Estimated by a model fitted to DFT

Crystal	Functional	Remark	W_sep [J m⁻²]
YPt3(100) (Pm-3m) on a Ca(100) (Fm-3m) substrate	ML-estimated r2SCAN+rVV10	-	3.6
P63/mmc Sr(0001) on Fm-3m BaF2(110)	ML-estimated r2SCAN+rVV10	this method failed a lab check: work of separation	0.4
I4/mmm Ba2ZnN2(001) on Fm-3m CoO(100)	ML-estimated r2SCAN+rVV10	-	1.1
interface between Os(0001) and AlN(10−10) (wurtzite type)	ML-estimated r2SCAN+rVV10	this method failed its lab check	3
CoGe(001) (C2/m) on a SrNbO3(101) (Pnma) substrate	ML-estimated r2SCAN+rVV10	-	2.9
TiRe(100) (Pm-3m) on a BaSnF6(01-12) (R-3) substrate	ML-estimated r2SCAN+rVV10	this method failed a lab check: work of separation	2.6
Ta2C(0001) (P-3m1) on a RuAl2(001) (Fddd) substrate	ML-estimated r2SCAN+rVV10	this method failed a lab check: work of separation	4.6
Pm-3m FeRh(100) on F-43m ScNiBi(110)	ML-estimated r2SCAN+rVV10	this method failed a lab check: work of separation	2.6
RbErO2(0001) (R-3m) on a CaO(100) (Fm-3m) substrate	ML-estimated r2SCAN+rVV10	-	0.2
I4/mmm WSi2(101) on I4/m Nb21S8(100)	ML-estimated r2SCAN+rVV10	-	3.4
In6S7(001) (P2_1/m) on a PbSe(111) (Fm-3m) substrate	ML-estimated r2SCAN+rVV10	-	0.3
La(111) (Fm-3m) on a BN(110) (F-43m) substrate	ML-estimated r2SCAN+rVV10	this method failed a lab check: work of separation	1.7
CoGa(111) (Pm-3m) on a LuIr2(111) (Fd-3m) substrate	ML-estimated r2SCAN+rVV10	-	4
Li(100) (Im-3m) on a LaVO4(010) (P2_1/c) substrate	ML-estimated r2SCAN+rVV10	this method failed a lab check: work of separation	1.4
Al(001) on N-ended TaN(0001) (tungsten carbide structure)	ML-estimated r2SCAN+rVV10	this method has passed no lab check, and failed one on pairs that react	4.8
Sr3SiO(100) (Pnma) on a KZnF3(110) (Pm-3m) substrate	ML-estimated r2SCAN+rVV10	-	0.8
Zn(0001) (P6_3/mmc) on a Co2Al9(101) (P2_1/c) substrate	ML-estimated r2SCAN+rVV10	-	2.2
interface between Os(0001) and SrMoO3(110) (cubic perovskite type)	ML-estimated r2SCAN+rVV10	this method has passed no lab check, and failed one on pairs that react	2.3
Fm-3m ScB12(111) on Pa-3 RuTe2(111)	ML-estimated r2SCAN+rVV10	this method failed a lab check: work of separation	2.3
interface between Al(001) and IrO2(110) (rutile type)	ML-estimated r2SCAN+rVV10	this method has passed no lab check, and failed one on pairs that react	3.9
CaCl2(010) (Pnnm) on a Ca4Sb2O(001) (I4/mmm) substrate	ML-estimated r2SCAN+rVV10	-	0.3
LaRhO3(110) (Pnma) on a CaS(100) (Fm-3m) substrate	ML-estimated r2SCAN+rVV10	-	1.1
HgF2(110) (Fm-3m) on a NaLuS2(10-14) (R-3m) substrate	ML-estimated r2SCAN+rVV10	-	1.5
Pnma Ir2Si(001) on Pmmn Cu3Al(021)	ML-estimated r2SCAN+rVV10	-	4
MnAl(201) (P4/mmm) on a Th3Sb4(110) (I-43d) substrate	ML-estimated r2SCAN+rVV10	this method failed a lab check: work of separation	2.1
R3m MoS2(0001) on P-3m1 La2O2S(0001)	ML-estimated r2SCAN+rVV10	-	0.4
CuI(10-10) (P6_3mc) on a SrIn2P2(0001) (P6_3/mmc) substrate	ML-estimated r2SCAN+rVV10	-	0.8
Ag(110) (Fm-3m) on a Nd2O2Se(0001) (P-3m1) substrate	ML-estimated r2SCAN+rVV10	this method failed a lab check: work of separation	0.9
Cu(111) on NiSi(210) (MnP structure)	ML-estimated r2SCAN+rVV10	this method has passed no lab check, and failed one on pairs that react	3.1
Ibam Ti6Ge5(110) on Fd-3m YIr2(111)	ML-estimated r2SCAN+rVV10	-	4.3
MgAu(110) (Pm-3m) on a NbAs2(20-1) (C2/m) substrate	ML-estimated r2SCAN+rVV10	-	1.8
MoGe2(001) (Pnma) on a SrIn2P2(0001) (P6_3/mmc) substrate	ML-estimated r2SCAN+rVV10	this method failed a lab check: work of separation	2